Surrogate-model predictions

| Compound | Symmetry | Case | Functional | Remark | Result |
|---|---|---|---|---|---|
| wurtzite gallium nitride | - | complex of a substitutional S impurity at the N site and a N vacancy (S_N–V_N) | ML-predicted HSE06 | shallow levels aren't counted | (+2/+1) level relative to the valence band maximum 2.43 eV |
| bixbyite In2O3 | Ia-3 | P on In's site next to interstitial vanadium (V, which isn't a vacancy) | surrogate HSE06 | shallow levels aren't counted | (+5/+3) level relative to the valence band maximum 1.39 eV |
| beta-gallium(III) oxide | - | complex of a substitutional Si impurity at the Ga site and a Mn interstitial defect (Si_Ga–Mn_i) | surrogate HSE06 | shallow levels aren't counted | (+3/+2) level relative to the valence band maximum 2.27 eV |
| baddeleyite (zirconium dioxide) | - | complex of a substitutional Y impurity at the Zr site and an O self-interstitial (Y_Zr–O_i) | surrogate HSE06 | shallow levels aren't counted | (+2/+1) level relative to the valence band maximum 0.43 eV |
| wurtzite aluminum nitride | - | complex of a substitutional Li impurity at the Al site and a substitutional Te impurity at the N site (Li_Al–Te_N) | surrogate HSE06 | shallow levels aren't counted | (0/-1) level relative to the valence band maximum 2.3 eV |
| monoclinic hafnia | - | complex of a substitutional Nb impurity at the Hf site and a substitutional P impurity at the O site (Nb_Hf–P_O) | surrogate HSE06 | shallow levels aren't counted | (+6/+4) level relative to the valence band maximum 1.63 eV |
| alpha-aluminum oxide | - | complex of a substitutional Be impurity at the Al site and a substitutional Cu impurity at the Al site (Be_Al–Cu_Al) | ML-estimated HSE06 | shallow levels aren't counted | (-1/-2) level relative to the valence band maximum 2.06 eV |
| beta-silicon nitride | - | complex of a substitutional Lu impurity at the Si site and a substitutional Re impurity at the Si site (Lu_Si–Re_Si) | ML-predicted HSE06 | shallow levels aren't counted | (+2/+1) level relative to the valence band maximum 0.02 eV |
| c-silicon | - | complex of C at a substitutional site and P at a substitutional site (C_Si–P_Si) | ML-HSE06 | shallow levels aren't counted | (+1/0) level relative to the valence band maximum 0.66 eV |
| alpha-quartz silica | #154 | complex of a substitutional Nb impurity at the Si site and a F interstitial defect (Nb_Si–F_i) | ML-HSE06 | shallow levels aren't counted | (-1/-2) level relative to the valence band maximum 6.96 eV |
| cubic yttria | #206 | complex of a substitutional Ta impurity at the Y site and an O self-interstitial (Ta_Y–O_i) | ML-HSE06 | shallow levels aren't counted | (+3/+2) level relative to the valence band maximum 0.16 eV |